Approximate values from a learned model for possibly hypothetical materials (not simulated directly).

| Crystal | Space group | Method | Figure of merit ρ0λ [×10⁻¹⁶ Ω m²] |
|---|---|---|---|
| Ba2GaGeN | P21/m | ML-r2SCAN+rVV10 | 419 |
| YFr2Sb | P4/mmm, no. 123 | ML-r2SCAN | 37.3 |
| PdPb | P6_3/mmc, no. 194 | ML-r2SCAN | 10.4 |
| Nb3Pt5B2 | Cmc21 | ML-r2SCAN | 23.1 |
| Fe6NP | C2, no. 5 | ML-r2SCAN | 21.6 |
| La2Ga6Ni5Rh5Au2 | P1 | ML-r2SCAN | 21.0 |
| CaNdHf3TeS8 | P4/mmm, no. 123 | ML-r2SCAN+rVV10 | 60.7 |
| Sr6Ge12Ir2RuPt9 | P-4m2, no. 115 | ML-r2SCAN | 21.5 |